Source of all values: a machine-learned model estimating the named method's output, not calculations or measurements. Some random noise has been added.

With estimated r2SCAN+rVV10, the interfacial work of separation for a film of W(110) on B-ended aluminium diboride-type ScB2(11-21) with a sheet density of 4.8e14 F atoms per cm² at the interface (remark: this method has passed no lab check, and failed one on pairs that react) is 2.67 J/m².
Next is Pt(001) in contact with Si3N4(0001) (β-silicon nitride type) across an interface containing 3.3e14 atoms/cm² of F (remark: not checked against measurements), where estimated r2SCAN puts the interfacial work of separation at 0.79 J/m².
Checked the estimated r2SCAN relaxed separation work for an interface holding 9.0 P atoms per square nanometre between Ir(111) and Ti-ended Mn5Si3-type Ti5Si3(10-11) (remark: not checked against measurements) and got 2.8 J/m².
At the estimated r2SCAN level, the relaxed work of separation for the Ir(001)/rutile-type RuO2(110) interface with 1.1e15 C atoms per square centimetre (remark: not checked against measurements) is 2.62 J/m².
At the estimated r2SCAN+rVV10 level, the work of separation for TiAl(101) on X1 oxyorthosilicate-type La2SiO5(-101) with 1.2e15 atoms/cm² of O where the two meet (remark: this method failed a lab check: a work of adhesion's change between two substrates) is 1.1 J/m².
Property: relaxed separation work; system: Sn(100) in contact with B-type pentoxide-type Nb2O5(111) across an interface containing 2.0 H atoms per square nanometre (remark: not checked against measurements); estimated r2SCAN value: 0.1 J/m².
Question: For an interface holding Si at 1/3 monolayer coverage between W(110) and ZrO2(110) (polar orthorhombic hafnia type) (remark: not checked against measurements), what is the relaxed adhesion energy (work per area to split the interface, minimized over which surface keeps the impurity) in estimated r2SCAN? Answer: about 1.2 J/m².
